Learned estimates of DFT results for known or invented materials (not first-principles results):

Calculations on GaCu3Sr4 [#25] with ML-r2SCAN yield an E-modulus of 34 GPa.
Calculations on SrPd2(100)/ZnTe(110) with ML-r²SCAN+rVV10 yield a shortest nearest-neighbor distance across the interface of 2.5 angstrom.
Calculations on Sr2HCrO6 [#123] with ML-r2SCAN yield a net spin moment of 0.00 μ_B/atom.
Calculations on substitutional Mn on the Zn site in CaZn3C4O12 [#155] (growth conditions most conducive to defect formation) with ML-r²SCAN with HSE06 band edges (remark: further charges may be stable) yield a defect formation energy ΔHD,q (q = +2, EF = EV) of -2.7 eV.
With ML-r2SCAN, we obtain for Sr2Mg3Ge5Rh5 [#14] a minimum plasma energy ħω_p of 2.0 eV.
Calculations on V3LaBa2O11 [#14] with ML-r2SCAN yield an energy of the next conduction band above the lowest one of 0.0 eV.
With ML-r²SCAN+rVV10 with HSE06 band edges, we obtain for hexagonal GaN(11-20) grown on CdZnTe2(100) [zincblende (110)] a conduction-band edge of the film above that of the substrate of 0.4 eV.
Calculations on CrTl2Cl3 [#62] with ML-r²SCAN+rVV10 yield a vibrational Helmholtz energy A_vib at 100 K of 10 meV atom⁻¹.
Calculations on MnAmS3 [#62] with ML-r2SCAN yield an elastic stiffness C33 of 117 GPa.
Calculations on CaKF5 [C2/c] with ML-r2SCAN yield an electron DOS mass mde of 17 mₑ.
Calculations on Zn2IrTi5 [#139] with ML-r2SCAN yield a Fermi-level DOS including spin-orbit effects of 0.61 per eV per atom.
Calculations on V15Cr13SiRu5 [Pm] with ML-r2SCAN yield an elastic stiffness C13 of 86 GPa.
Calculations on C6H18Cl4P2Mo [#2] with ML-r²SCAN+rVV10 yield an estimated smallest direct gap of 1.2 eV.
Calculations on Ti2GaSbO8 [#13] with ML-r²SCANh yield an atomic volume of 10 Å³/atom.
With ML-r²SCAN+rVV10 shifted to the HSE06 gap, we obtain for Tl4I3Cl [#121] a photon energy hν at the 10 per micron onset of direct absorption of 3.5 eV.
With ML-r²SCAN+SOC, we obtain for Nb2Dy4Sr6S9O8 [#9] a k-linear spin-splitting coefficient of the valence band of 0.077 eV Å.